Rough figures, taken from calculations and perturbed at random.

Note that the approximate HSE06+SOC electron barrier from the first layer into the second for the In0.0625Al0.125Ga0.8125N/In0.0625Al0.3125Ga0.625N heterojunction on a (0001) GaN substrate is 0.0 eV.
The approximate HSE06+SOC number for the electron barrier from the first layer into the second of the AlAs0.625P0.1875Sb0.1875/germanium heterojunction on a (110) Ge substrate (remark: this method failed a lab check: barrier for electrons) is about 0.02 eV.
In this work, the electron barrier from the first layer into the second for Al0.4375Ga0.5625As/In0.1875Al0.8125As0.9375P0.0625 on GaAs(001) at the approximate HSE06+SOC level is -0.18 eV.
For the Si0.125Ge0.8125Sn0.0625/aluminum arsenide heterojunction on a (110) GaAs substrate (remark: this method failed a lab check: barrier for electrons), the electron barrier from the first layer into the second expected from approximate HSE06+SOC is 0.10 eV.
When the magnesium selenide/HgxZn1−xSe (x = 0.5625) heterojunction on a (001) InP substrate is treated with approximate HSE06+SOC, the electron barrier from the first layer into the second is -1.71 eV.
The approximate dielectric-dependent hybrid+SOC data give the electron barrier from the first layer into the second for the lanthanum aluminate/NaxAg1−xTaO3 (x = 0.5) heterojunction on a (001) Na0.5Ag0.5TaO3 substrate (remark: this method failed a lab check: barrier for electrons) as about -1.68 eV.
When the gallium antimonide/InxAl1−xAs (x = 0.9375) heterojunction on a (001) GaSb substrate is treated with approximate HSE06+SOC, the electron barrier from the first layer into the second is about -0.53 eV.
The approximate HSE06+SOC prediction for the electron barrier from the first layer into the second of Zn0.875Mg0.125S/Zn0.3125Cd0.6875S on Zn0.5625Mg0.4375S(001) is -1.05 eV.
Turning to AlAs0.75P0.25/In0.375Al0.1875Ga0.4375As0.5P0.5 on GaAs(001), the approximate HSE06+SOC electron barrier from the first layer into the second amounts to -0.08 eV.
